Estimates, from a fitted model

Columns: ML-estimated phonon thermal conductivity [W m⁻¹ K⁻¹]; ML-estimated Young's modulus [GPa]; ML-estimated bulk modulus [GPa]; ML-estimated formation enthalpy [eV/atom]
Fe5.7Ni3.3S8, 6.3, 110, 85, -0.54
PbS0.24Se0.76, 1.5, 68, 52, -0.50
Zn4TiO6, 7.3, 150, 147, -2.20
PdSe3, 3.6, 49, 37.3, -0.22
Ba0.3Sr0.7AgSb, 1.3, 71, 43.9, -0.76
Pnma Mg3SiO, 5.0, 140, 87, -1.26
Co2Te0.05B0.95, 9, 270, 234, -0.23
F-43m TaCoSn0.8Ge0.2, 7.8, 230, 169, -0.31
Ca5Al2Bi6, 1.1, 52, 39.9, -0.72
CeTeS, 2.4, 80, 66, -1.84
Pbam Ti2Ni1.58Ir2.42B3, 12, 350, 277, -0.74
ScAgSe2, 0.8, 63, 61, -1.24
Ca0.94Ru4Sb11.476Cd0.604, 1.7, 120, 98, -0.29
Ta0.81CoH0.8Sb0.2, 7.8, 240, 212, -0.26
Bi2Te2AsBr2Cl3, 0.58, 27, 24.4, -0.61
ZnGeAs1.7Sb0.3, 7.7, 90, 70, -0.19